All results below come from a machine-learned surrogate that estimates what the named method would give; none is a calculation or measurement. Some random noise has been added.

What does ML-predicted HSE06 give for the neutral-pair binding energy (positive when the pair is more stable than its separate neutral parts) of the first-neighbour pair formed by Sn on the Ge sublattice and a single W interstitial in SiGe? 0.2 eV.
For interstitial N paired with Co on the Ga sublattice at nearest-neighbour distance in β-Ga2O3 (remark: all defects neutral), the ML-predicted HSE06 pairwise binding energy is 1.74 eV.
Applied to an interstitial Mn atom as a nearest neighbour of the vanadium interstitial in InGaAs2 (P-4m2), ML-predicted HSE06 gives the pair binding strength (energy by which the neutral pair lies below its separate neutral constituents) as 3.0 eV.
For Sb (arsenic type) on SiGe(001) with N on a host lattice site at the interface (remark: an idealized interface), we find the ML-predicted r2SCAN solute segregation energy (energy with the dopant at its preferred interface site less that with it in the semiconductor) to be about -1.74 eV.
Within ML-predicted r2SCAN, the interfacial dopant segregation energy for the Sn-on-Ge substitution at the plane of contact between PtGe2 (CaCl2 type) and Ge(111) (remark: an idealized interface) comes to -0.43 eV.
In the case of the vanadium interstitial at the plane of contact between EuSi2 and Si(110) (remark: an idealized interface), the energy of segregation (dopant at the optimal interface site minus dopant in the semiconductor) from ML-predicted r2SCAN is -2.3 eV.
If ML-predicted HSE06 is used for the vacancy-centred ZnV cluster in Si with interstitial Al attached, the resulting trapping energy (energy released when the neutral cluster binds one more neutral interstitial) is 4.6 eV.
Going by ML-predicted HSE06, the binding energy for the nearest-neighbour configuration of substitutional W on the In site and the Ti_i defect in InP (remark: all defects neutral) should be 1.07 eV.
Within the ML-predicted HSE06 approximation, the association energy (energy released on pairing, with all species neutral) for the first-neighbour pair formed by Co occupying one Si site and an interstitial H atom in SiGe, ordered as zinc blende (the real alloy is random) takes the value 2.3 eV.
We report the ML-predicted HSE06 pair binding energy for a substitutional Na atom and one F atom in an interstitial position side by side in silicon (remark: all defects neutral) as 2.46 eV.
When one H atom in place of a host Mo atom immediately neighbouring an extra Cr atom on the monolayer in monolayer MoTe2 (remark: all defects neutral) is treated with ML-predicted HSE06, the binding energy is about 3.06 eV.
Based on ML-predicted HSE06, the binding energy (drop in energy from two distant neutral defects to one neutral pair) for a defect pair in SiGe (F-43m) with a single Br atom replacing Si next to one Fe atom in an interstitial position is estimated at about 1.5 eV.
The value we adopt for the ML-predicted HSE06 binding energy (neutral pair relative to its separate neutral parts, positive if bound) of Co at an interstitial site with one N atom in place of a host Ge atom as its nearest neighbour in SiGe, ordered as zinc blende (the real alloy is random) is 1.6 eV.
ML-predicted r2SCAN predicts the relaxed film-substrate work of separation for a film of Ru(0001) on tetragonal zirconia-type HfO2(001) with 0.83 ML of O at the interface (remark: not checked against measurements) to be 0.11 J/m2.
For an extra Ta atom between lattice sites located at the Ge(110)/Re (hcp) boundary (remark: an idealized interface), ML-predicted r2SCAN gives the best-site segregation energy (interface minus semiconductor interior) as -3.1 eV.
The ML-predicted HSE06 result for the binding energy (drop in energy from two distant neutral defects to one neutral pair) of the S_i defect taken up by the V_Ge defect in SiGe is 3.3 eV.
At the ML-predicted r2SCAN level, the relaxed adhesion energy (work per area to split the interface, minimized over which surface keeps the impurity) for a film of Pt(111) on La2O3(0001) (A-type sesquioxide structure) with Cl at 5.3 atoms per nm² at the interface (remark: not checked against measurements) is 0.3 J/m2.
Note on rhenium diboride-type ReB2(11-20) covered first with an amount of S equivalent to 1.38 ML and then with Ca(001) (remark: this method has passed no lab check, and failed one on pairs that react): relaxed separation energy per unit area with ML-predicted r2SCAN+rVV10 is 0.3 J/m².
